crystal & theory & remark & result \\
\hline
junction between InGaAs (In fraction 0.5625) and Al$_{0.5625}$Ga$_{0.4375}$As$_{0.625}$Sb$_{0.375}$, (001) orientation, at the in-plane lattice constant of In$_{0.375}$Ga$_{0.625}$As & ML-HSE06 with spin–orbit coupling & this method failed a lab check & band offset CBM(Al$_{0.5625}$Ga$_{0.4375}$As$_{0.625}$Sb$_{0.375}$) − CBM(In$_{0.5625}$Ga$_{0.4375}$As) 0.96 eV \\
junction between InAlAs (In fraction 0.25) and Hg$_{0.4375}$Zn$_{0.5}$Mg$_{0.0625}$Se$_{0.8125}$Te$_{0.1875}$, (001) orientation, at the in-plane lattice constant of InP & ML-HSE06 with spin–orbit coupling & this method failed a lab check & band offset CBM(Hg$_{0.4375}$Zn$_{0.5}$Mg$_{0.0625}$Se$_{0.8125}$Te$_{0.1875}$) − CBM(In$_{0.25}$Al$_{0.75}$As) -1.00 eV \\
junction between InGaAs (In fraction 0.8125) and In$_{0.25}$Al$_{0.75}$As$_{0.75}$Sb$_{0.25}$, (001) orientation, at the in-plane lattice constant of InAs & ML-HSE06 with spin–orbit coupling & this method failed a lab check & band offset CBM(In$_{0.25}$Al$_{0.75}$As$_{0.75}$Sb$_{0.25}$) − CBM(In$_{0.8125}$Ga$_{0.1875}$As) 0.99 eV \\
Zn0.8125Mg0.1875S0.1875Se0.8125/In0.3125Al0.6875P on GaAs0.625P0.375(001) & ML-HSE06 with spin–orbit coupling & this method failed a lab check & band offset CBM(In$_{0.3125}$Al$_{0.6875}$P) − CBM(Zn$_{0.8125}$Mg$_{0.1875}$S$_{0.1875}$Se$_{0.8125}$) -0.08 eV \\
junction between In$_{0.375}$Al$_{0.4375}$Ga$_{0.1875}$As$_{0.3125}$Sb$_{0.6875}$ and In$_{0.375}$Al$_{0.5}$Ga$_{0.125}$Sb, (110) orientation, at the in-plane lattice constant of GaAs$_{0.5}$Sb$_{0.5}$ & ML-HSE06 with spin–orbit coupling & this method failed a lab check & band offset CBM(In$_{0.375}$Al$_{0.5}$Ga$_{0.125}$Sb) − CBM(In$_{0.375}$Al$_{0.4375}$Ga$_{0.1875}$As$_{0.3125}$Sb$_{0.6875}$) 0.02 eV \\
junction between In$_{0.75}$Ga$_{0.25}$As$_{0.75}$Sb$_{0.25}$ and InAs, (001) orientation, at the in-plane lattice constant of AlSb & ML-HSE06 with spin–orbit coupling & this method failed a lab check & band offset CBM(InAs) − CBM(In$_{0.75}$Ga$_{0.25}$As$_{0.75}$Sb$_{0.25}$) -0.08 eV \\
junction between GaAsSb (Sb fraction 0.4375) and InP, (001) orientation, at the in-plane lattice constant of In$_{0.25}$Al$_{0.75}$As & ML-HSE06 with spin–orbit coupling & this method failed a lab check & band offset CBM(InP) − CBM(GaAs$_{0.5625}$Sb$_{0.4375}$) -0.21 eV \\
Al0.875Ga0.125As/In0.1875Al0.1875Ga0.625As on GaAs(001) & ML-HSE06 with spin–orbit coupling & this method failed a lab check & band offset CBM(In$_{0.1875}$Al$_{0.1875}$Ga$_{0.625}$As) − CBM(Al$_{0.875}$Ga$_{0.125}$As) -0.17 eV \\
junction between GaAsSb (Sb fraction 0.625) and InAlP (In fraction 0.3125), (001) orientation, at the in-plane lattice constant of GaAs$_{0.875}$Sb$_{0.125}$ & ML-HSE06 with spin–orbit coupling & this method failed a lab check & band offset CBM(In$_{0.3125}$Al$_{0.6875}$P) − CBM(GaAs$_{0.375}$Sb$_{0.625}$) -0.23 eV \\
junction between GaAs and GaAsSb (Sb fraction 0.625), (001) orientation, at the in-plane lattice constant of GaAs & ML-HSE06 with spin–orbit coupling & this method failed a lab check & band offset CBM(GaAs$_{0.375}$Sb$_{0.625}$) − CBM(GaAs) 0.19 eV \\
In0.4375Ga0.5625P/In0.4375Al0.125Ga0.4375P on GaAs(001) & ML-HSE06 with spin–orbit coupling & this method failed a lab check & band offset CBM(In$_{0.4375}$Al$_{0.125}$Ga$_{0.4375}$P) − CBM(In$_{0.4375}$Ga$_{0.5625}$P) 0.09 eV \\
junction between Al$_{0.0625}$Ga$_{0.9375}$As$_{0.5625}$Sb$_{0.4375}$ and InAlAs (In fraction 0.25), (001) orientation, at the in-plane lattice constant of InAs & ML-HSE06 with spin–orbit coupling & this method failed a lab check & band offset CBM(In$_{0.25}$Al$_{0.75}$As) − CBM(Al$_{0.0625}$Ga$_{0.9375}$As$_{0.5625}$Sb$_{0.4375}$) 0.44 eV \\
junction between In$_{0.4375}$Al$_{0.5625}$As$_{0.8125}$Sb$_{0.1875}$ and HgCdS (Hg fraction 0.1875), (110) orientation, at the in-plane lattice constant of InAs$_{0.75}$P$_{0.25}$ & ML-HSE06 with spin–orbit coupling & this method failed a lab check & band offset CBM(Hg$_{0.1875}$Cd$_{0.8125}$S) − CBM(In$_{0.4375}$Al$_{0.5625}$As$_{0.8125}$Sb$_{0.1875}$) -0.64 eV \\
junction between AlGaAs (Al fraction 0.125) and In$_{0.1875}$Ga$_{0.8125}$As$_{0.3125}$P$_{0.6875}$, (001) orientation, at the in-plane lattice constant of GaAs & ML-HSE06 with spin–orbit coupling & this method failed a lab check & band offset CBM(In$_{0.1875}$Ga$_{0.8125}$As$_{0.3125}$P$_{0.6875}$) − CBM(Al$_{0.125}$Ga$_{0.875}$As) 0.12 eV \\
junction between AlAs and InAlAs (In fraction 0.5625), (001) orientation, at the in-plane lattice constant of GaP & ML-HSE06 with spin–orbit coupling & this method failed a lab check & band offset CBM(In$_{0.5625}$Al$_{0.4375}$As) − CBM(AlAs) 0.01 eV \\
junction between In$_{0.625}$Al$_{0.1875}$Ga$_{0.1875}$P and InAs$_{0.75}$P$_{0.1875}$Sb$_{0.0625}$, (110) orientation, at the in-plane lattice constant of InP$_{0.5625}$Sb$_{0.4375}$ & ML-HSE06 with spin–orbit coupling & this method failed a lab check & band offset CBM(InAs$_{0.75}$P$_{0.1875}$Sb$_{0.0625}$) − CBM(In$_{0.625}$Al$_{0.1875}$Ga$_{0.1875}$P) -0.30 eV \\
junction between In$_{0.3125}$Ga$_{0.6875}$As$_{0.25}$Sb$_{0.75}$ and AlAsSb (Sb fraction 0.25), (001) orientation, at the in-plane lattice constant of InP$_{0.875}$Sb$_{0.125}$ & ML-HSE06 with spin–orbit coupling & this method failed a lab check & band offset CBM(AlAs$_{0.75}$Sb$_{0.25}$) − CBM(In$_{0.3125}$Ga$_{0.6875}$As$_{0.25}$Sb$_{0.75}$) 0.23 eV \\
junction between MgS and HgZnS (Hg fraction 0.4375), (001) orientation, at the in-plane lattice constant of GaAs & ML-HSE06 with spin–orbit coupling & this method failed a lab check & band offset CBM(Hg$_{0.4375}$Zn$_{0.5625}$S) − CBM(MgS) -1.51 eV \\
junction between GeSn (Sn fraction 0.125) and AlGaAs (Al fraction 0.4375), (110) orientation, at the in-plane lattice constant of GaAs & ML-HSE06 with spin–orbit coupling & this method failed a lab check & band offset CBM(Al$_{0.4375}$Ga$_{0.5625}$As) − CBM(Ge$_{0.875}$Sn$_{0.125}$) 0.52 eV \\
junction between InAs and ZnSeTe (Te fraction 0.625), (001) orientation, at the in-plane lattice constant of In$_{0.25}$Al$_{0.75}$Sb & ML-HSE06 with spin–orbit coupling & this method failed a lab check & band offset CBM(ZnSe$_{0.375}$Te$_{0.625}$) − CBM(InAs) 1.11 eV \\
junction between ZnCdS (Zn fraction 0.5625) and In$_{0.25}$Al$_{0.25}$Ga$_{0.5}$As$_{0.6875}$Sb$_{0.3125}$, (001) orientation, at the in-plane lattice constant of GaAs & ML-HSE06 with spin–orbit coupling & this method failed a lab check & band offset CBM(In$_{0.25}$Al$_{0.25}$Ga$_{0.5}$As$_{0.6875}$Sb$_{0.3125}$) − CBM(Zn$_{0.5625}$Cd$_{0.4375}$S) 0.30 eV \\
Ge/Hg0.3125Zn0.6875S0.5625Se0.4375 on Ge(110) & ML-HSE06 with spin–orbit coupling & this method failed a lab check & band offset CBM(Hg$_{0.3125}$Zn$_{0.6875}$S$_{0.5625}$Se$_{0.4375}$) − CBM(Ge) -0.42 eV \\
GaSb/In0.6875Al0.3125As0.875P0.125 on GaSb(001) & ML-HSE06 with spin–orbit coupling & this method failed a lab check & band offset CBM(In$_{0.6875}$Al$_{0.3125}$As$_{0.875}$P$_{0.125}$) − CBM(GaSb) -0.47 eV \\
GaAs0.875P0.125/ZnTe on AlSb(001) & ML-HSE06 with spin–orbit coupling & this method failed a lab check & band offset CBM(ZnTe) − CBM(GaAs$_{0.875}$P$_{0.125}$) 1.33 eV \\